These calculated values have been blurred a little, so none is exact.

Entry for C on O's site next to a vacancy of O in alpha-Al2O3 (R-3c): approximate r²SCAN binding energy (positive if they attract) (C_O(0) + v_O(+2) → C_O–v_O(+2)) = about 0.72 eV.
For the hole barrier from the lower sheet into the upper of 1L-PtTeSe/1L-In2Se3-oct (remark: this method failed a lab check: barrier for holes), approximate r²SCAN+rVV10 with HSE06 band edges yields -0.6 eV.
In the approximate HSE06 description of the scandium-scandium pair (ScHf–ScHf) in ordered Hf0.5Zr0.5O2 (Pc, #7, ordered alloy phase), the binding energy (positive if they attract) (between neutral defects) is 1.1 eV.
For the transition level above valence band (-2/-3) of the vacancy-beryllium pair (VAl–BeAl) in zinc-blende aluminum arsenide (F-43m, #216) (remark: Be_Al–v_Al can rearrange into a lower defect), approximate HSE06 yields 1.2 eV.
Method: approximate r²SCAN+rVV10 with HSE06 band edges; property: hole barrier from the lower sheet into the upper; structure: 1L-WS2/1L-GaSe (remark: this method failed a lab check: barrier for holes); value: -0.71 eV.
Using approximate HSE06, we find that the binding energy (positive if they attract) (between neutral defects) for the silicon-silicon pair (SiGa–SiGa) in cubic gallium(III) arsenide is -0.37 eV.
The transition level above valence band (+2/0) obtained with approximate HSE06 for the hydrogen-aluminum pair (H(i)–Al(Zn)) in wurtzite zinc(II) oxide (remark: at or just beyond a band edge in HSE06) is 2.46 eV.
